Task: estimate the ML-r2SCAN result for Sc16Lu4In4O (F-43m, cubic).
Answer: sound velocity v_T (shear mode) 2.66 km s⁻¹

Q: What does ML-r2SCAN give for Mg6Al12CuAg2 (R3m)?
A: The sound velocity v_T (shear mode) is 3.25 km s⁻¹.

Q: What does ML-r2SCAN+U give for Ni38TeO40 (Cm)?
A: The sound velocity v_T (shear mode) is 3.71 km s⁻¹.

Task: estimate the ML-r2SCAN result for LaY3O6 (Cmc21, orthorhombic).
Answer: sound velocity v_T (shear mode) 3.31 km s⁻¹

Task: estimate the ML-r2SCAN result for Be3TbSb2 (P-3m1, trigonal).
Answer: sound velocity v_T (shear mode) 2.50 km s⁻¹

Task: estimate the ML-r2SCAN result for CuZn6 (Cmmm).
Answer: sound velocity v_T (shear mode) 2.18 km s⁻¹

Q: What does ML-r2SCAN give for YBi2SrO8 (Cmmm, orthorhombic)?
A: The sound velocity v_T (shear mode) is 2.71 km s⁻¹.

Q: What does ML-r2SCAN give for Zn3In2Rh (P4/mmm)?
A: The sound velocity v_T (shear mode) is 1.78 km s⁻¹.